Neural-network predictions for real and hypothetical materials (not simulated directly):

Within ML-r2SCAN, the (013) surface of Y(OH)Se (space group P21/m) is found to have a surface energy of 0.48 J/m².
The (311) surface of Si3Zn3O (space group Fd-3m) was studied in ML-r²SCAN+rVV10, where its surface energy equals 0.80 J/m².
Within ML-r²SCAN+U+rVV10, the (100) surface plane of CuV2O6 (space group Pbcn, No. 60) is found to have a surface energy of 0.93 J/m².
The (311) surface plane of Ni2TiSi (space group Fm-3m, No. 225) was studied in ML-r2SCAN, where its surface energy equals 2.10 J/m².